| crystal | symmetry | system | functional | result |
|---|---|---|---|---|
| orthorhombic CaO12Sn4Zn3 | Fdd2 | - | ML-r2SCAN meta-GGA | lattice contribution to the thermal conductivity at room temperature (directional average, single isotope per element, r2SCAN + BTE) 4 W m⁻¹ K⁻¹ |
| orthorhombic F2GeSe3Sr2 | Pnma | at 300 K | ML-r2SCAN meta-GGA | lattice thermal conductivity without isotope scattering 1.6 W m⁻¹ K⁻¹ |
| Rb16Li14SiAg2Ge7O32 | P-1 | - | ML-r2SCAN meta-GGA | lattice contribution to the thermal conductivity at room temperature (directional average, single isotope per element, r2SCAN + BTE) 0.8 W m⁻¹ K⁻¹ |
| monoclinic N2O8W | C2/m | at 300 K | ML-r²SCAN+rVV10 | lattice thermal conductivity without isotope scattering 2.0 W m⁻¹ K⁻¹ |
| orthorhombic Ni2O3Sr | Cmc21 | temperature: 300 | ML-r2SCAN meta-GGA | lattice contribution to the thermal conductivity at room temperature (directional average, single isotope per element, r2SCAN + BTE) 3 W m⁻¹ K⁻¹ |
| monoclinic O9Sn2Ta2 | C2/m | temperature: 300 | ML-r2SCAN meta-GGA | lattice contribution to the thermal conductivity at room temperature (directional average, single isotope per element, r2SCAN + BTE) 14 W m⁻¹ K⁻¹ |
| triclinic Ag6Cu2Ge4In2Mn3S17 | P1 | temperature: 300 | ML-r2SCAN meta-GGA | lattice contribution to the thermal conductivity at room temperature (directional average, single isotope per element, r2SCAN + BTE) 0.8 W m⁻¹ K⁻¹ |
| BeB2O4 | Ccc2 | at 300 K | ML-r2SCAN meta-GGA | lattice thermal conductivity without isotope scattering 114 W m⁻¹ K⁻¹ |
| orthorhombic Bi2NaRb2Sc | Ibam | at 300 K | ML-r2SCAN meta-GGA | lattice thermal conductivity without isotope scattering 1.1 W m⁻¹ K⁻¹ |
| orthorhombic AsDyTe | Pnma | at 300 K | ML-r2SCAN meta-GGA | lattice thermal conductivity without isotope scattering 5 W m⁻¹ K⁻¹ |
| MgReN3 | Cc | at 300 K | ML-r²SCAN+rVV10 | lattice thermal conductivity without isotope scattering 9 W m⁻¹ K⁻¹ |
| orthorhombic Gd5Lu3O12 | I212121 | at 300 K | ML-r2SCAN meta-GGA | lattice thermal conductivity without isotope scattering 10 W m⁻¹ K⁻¹ |